Ti2Mo2Ni (I4/mmm); ML-r2SCAN meta-GGA; rigidity modulus 76 GPa
Ca2Co3Pd9Ru3Pt9 (C2/m); ML-r2SCAN meta-GGA; rigidity modulus 72 GPa